Neural-network predictions for real and hypothetical materials (not calculations).

Within an ML model of a learned potential, MgO-doped GeO2 glass (17 mol% MgO) is found to have a ρ of 3.32 g/cc. Within ML-HSE06+SOC, the InxAl1−xP (x = 0.875)/HgxCd1−xS (x = 0.1875) heterojunction, strained to In0.875Al0.125P (001) (remark: this method failed a lab check) is found to have a valence-band edge of In0.875Al0.125P above that of Hg0.1875Cd0.8125S of 0.65 eV. Pd3Tl on amorphous Al2O3 was studied in ML-r²SCAN (remark: a learned potential made the glass), where its unrelaxed W_sep equals 0.63 J/m². Within ML-r²SCAN, Ca5As2O2 (No. 123) is found to have a predicted electronic band gap of 1.48 eV. Within ML-r²SCAN, Hg3In2(VO4)4 (No. 14) is found to have an electron effective mass m* of 1.77 mₑ. the NaCl-type RaO(100) surface was studied in ML-r2SCAN+rVV10, where its VBM depth below vacuum equals 2.92 eV. AgPb2Nb3O10 (No. 141) was studied in ML-r2SCANh, where its static dielectric constant equals 135. Co as a dilute alloying solute in Sb (No. 166) was studied in ML-r2SCAN+rVV10, where its ΔH_sol (elemental solute reference) equals 1.56 eV. Si0.25Ge0.75/Si0.96875Sn0.03125 on Si(001) was studied in ML-HSE06+SOC (remark: this method failed a lab check), where its conduction-band edge of Si0.96875Sn0.03125 above that of Si0.25Ge0.75 equals -0.28 eV. Y2Rh2Sn (Fmmm) was studied in ML-r2SCAN+rVV10, where its predicted electronic band gap equals 0.00 eV. Arsenic incorporated on the germanium sublattice (AsGe) in Ca2TiGe2O8 (No. 100) was studied in ML-r2SCAN with HSE06 band edges (remark: further charges may be stable), where its (0/+1) level relative to the valence band maximum equals 3.89 eV. Zn (0001)/Sr-terminated orthorhombic perovskite-structured SrZrO3 (101) was studied in ML-r2SCAN+rVV10 (remark: this method failed a lab check), where its interfacial work of separation equals 0.88 J/m².